This document contains no calculations or measurements, only machine-learned estimates of what each named method would give. Some random noise has been added.

Modelling the 1NN complex of an interstitial Hf atom with interstitial Ag in θ-Al2O3 with ML-estimated HSE06, one finds that the pair stabilization energy (energy saved by combining two neutral defects into a neutral complex) is 0.0 eV.
For the first-neighbour pair formed by a single Ag interstitial and a vacancy left by a missing Ti atom in TiO2 (P42/mnm) (remark: all defects neutral), we find the ML-estimated HSE06 pair binding energy to be 6.4 eV.
The ML-estimated HSE06 prediction for the binding energy (neutral pair relative to its separate neutral parts, positive if bound) of Bi on the Sb sublattice with an extra Na atom between lattice sites as its nearest neighbour in GaSb is 0.46 eV.
The ML-estimated HSE06 prediction for the binding energy (drop in energy from two distant neutral defects to one neutral pair) of the 1NN complex of a single Zn interstitial with one Ti atom in an interstitial position in zinc-blende GaP is 0.43 eV.
Density functional theory with ML-estimated HSE06 puts the binding energy (energy released when two neutral defects form a neutral pair) for WSe2 (P63/mmc) containing an empty Se lattice site and one Li atom in place of a host W atom as nearest neighbours at about 1.5 eV.
When the 1NN complex of a single Cu interstitial with the Na interstitial in MgO is treated with ML-estimated HSE06, the pair binding energy (neutral charge states, negative if unbound) is 0.8 eV.
